Estimated by a model fitted to DFT

{"compound": "film of Li(110) on Y-terminated aluminium diboride-structured YB2(11−21)", "method": "ML-r2SCAN+rVV10", "remark": "this method has passed no lab check, and failed one on pairs that react", "work of separation [J/m²]": 1.35}
{"compound": "Pnma Cr3C2(101) on R-3m NaScO2(0001)", "method": "ML-r2SCAN+rVV10", "remark": "this method failed a lab check: work of separation", "work of separation [J/m²]": 0.61}
{"compound": "orthorhombic Pd2B(101)/perovskite Ti3AlC(111)", "method": "ML-r2SCAN+rVV10", "work of separation [J/m²]": 4.32}
{"compound": "cubic CdSe(110)/trigonal Er2O2Se(01-11)", "method": "ML-r2SCAN+rVV10", "work of separation [J/m²]": 0.43}
{"compound": "bcc V(100)/rhombohedral HgIn(01-12)", "method": "ML-r2SCAN+rVV10", "work of separation [J/m²]": 2.78}
{"compound": "C2/m Ta2Te3(20-1) on R-3m Bi2Se3(0001)", "method": "ML-r2SCAN+rVV10", "remark": "this method failed a lab check: work of separation", "work of separation [J/m²]": 0.23}
{"compound": "Amm2 BaTiO3(100) on P21/c La2SiO5(10-1)", "method": "ML-r2SCAN+rVV10", "work of separation [J/m²]": 1.47}
{"compound": "orthorhombic AlGaN2(010) [wurtzite (10-10)]/tetragonal MgH2(110)", "method": "ML-r2SCAN+rVV10", "work of separation [J/m²]": 1.65}